Estimates for ideal, clean interfaces

At the ML-estimated r2SCAN+rVV10 level, CeO₂(111) grown on Na₂O(111) shows an interfacial work of separation of 1 J/m². According to ML-estimated r2SCAN+rVV10, NbRu(110) grown on α-W(100) has an interfacial work of separation of 5.76 J/m². At the ML-estimated r2SCAN+rVV10 level, Ac(111) grown on hexagonal Co(10-10) shows an interfacial work of separation of 3.24 J/m². According to ML-estimated r2SCAN+rVV10, SiTe₂(10-10) grown on Ru₇B₃(0001) has an interfacial work of separation of 3.76 J/m². According to ML-estimated r2SCAN+rVV10, Pt₃Ge₂(001) grown on Co₂MnSn(111) has an interfacial work of separation of 3.28 J/m². At the ML-estimated r2SCAN+rVV10 level, TiAl₃(112) grown on NbIr₃(110) shows an interfacial work of separation of 5.08 J/m². According to ML-estimated r2SCAN+rVV10, Ta(110) grown on CsAu(100) (remark: this method failed a lab check: work of separation) has an interfacial work of separation of 1.56 J/m². According to ML-estimated r2SCAN+rVV10, Pt₂Ge(10-10) grown on ZrTe₂(0001) has an interfacial work of separation of 0.98 J/m². At the ML-estimated r2SCAN+rVV10 level, Rh(100) grown on RbSmO₂(10-14) (remark: this method failed a lab check: work of separation) shows an interfacial work of separation of 1.33 J/m². At the ML-estimated r2SCAN+rVV10 level, WC(10-11) grown on NaHoS₂(10-11) (remark: this method failed a lab check: work of separation) shows an interfacial work of separation of 1.6 J/m². According to ML-estimated r2SCAN+rVV10, P6/mmm TaB2(10-12) on P-3m1 CaO2H2(0001) (remark: this method failed a lab check: work of separation) has an interfacial work of separation of 1.04 J/m². At the ML-estimated r2SCAN+rVV10 level, Ti₂O(0001) grown on ZrMo₂O₈(20-1) (remark: this method failed a lab check: work of separation) shows an interfacial work of separation of 5.04 J/m². According to ML-estimated r2SCAN+rVV10, Fm-3m Pt(111) on P-3m1 PtSe2(0001) has an interfacial work of separation of 1.62 J/m². At the ML-estimated r2SCAN+rVV10 level, TiC(100) grown on Y₅Ge₃(10-10) shows an interfacial work of separation of 2.13 J/m². According to ML-estimated r2SCAN+rVV10, the BaWO₄(101)–Ni(001) interface (remark: this method failed a lab check: a work of adhesion's change between two substrates) has an interfacial work of separation of 0.85 J/m². According to ML-estimated r2SCAN+rVV10, RuB₂(110) grown on Nb₃Si₂(110) has an interfacial work of separation of 4.41 J/m². At the ML-estimated r2SCAN+rVV10 level, Re(0001) grown on Mo₃Ga(110) shows an interfacial work of separation of 5.21 J/m². At the ML-estimated r2SCAN+rVV10 level, Bi₄Se₃(0001) grown on RuSb₂(110) (remark: this method failed a lab check: work of separation) shows an interfacial work of separation of 0.44 J/m². According to ML-estimated r2SCAN+rVV10, V₃Sn(100) grown on HfN(100) has an interfacial work of separation of 3.15 J/m². At the ML-estimated r2SCAN+rVV10 level, NaI(100) grown on InNbO₄(010) shows an interfacial work of separation of 0.38 J/m². According to ML-estimated r2SCAN+rVV10, Cu(100) grown on monoclinic BiVO₄(110) (remark: this method failed a lab check: work of separation) has an interfacial work of separation of 0.99 J/m². At the ML-estimated r2SCAN+rVV10 level, Tc(0001) grown on YGa₂(0001) shows an interfacial work of separation of 3.28 J/m². According to ML-estimated r2SCAN+rVV10, TaMoN(001) grown on Zr₂Si(001) has an interfacial work of separation of 3.08 J/m². According to ML-estimated r2SCAN+rVV10, Ta₅B₆(010) grown on Nb₃B₂(100) has an interfacial work of separation of 6.86 J/m². According to ML-estimated r2SCAN+rVV10, CrSb(10-10) grown on PdSe₂(001) (remark: this method failed a lab check: work of separation) has an interfacial work of separation of 0.74 J/m². At the ML-estimated r2SCAN+rVV10 level, I41md NbP(103) on R-3c LaCuO3(01-12) shows an interfacial work of separation of 3.39 J/m². According to ML-estimated r2SCAN+rVV10, Pnma LaInO3(100) on Fm-3m NaCl(100) has an interfacial work of separation of 0.53 J/m². At the ML-estimated r2SCAN+rVV10 level, CuPN₂(110) grown on CuInTe₂(103) shows an interfacial work of separation of 0.78 J/m². According to ML-estimated r2SCAN+rVV10, Pnma SrCaGe(101) on Pmn21 Cu2HgSiS4(110) has an interfacial work of separation of 1.43 J/m². At the ML-estimated r2SCAN+rVV10 level, ZrMo₂(110) grown on FePt(100) shows an interfacial work of separation of 5.39 J/m². At the ML-estimated r2SCAN+rVV10 level, Ag₂F(10-10) grown on KCl(100) (remark: this method failed a lab check: work of separation) shows an interfacial work of separation of 0.47 J/m². According to ML-estimated r2SCAN+rVV10, P42/mnm RuO2(100) on Pnma Ir2Si(001) has an interfacial work of separation of 2.35 J/m².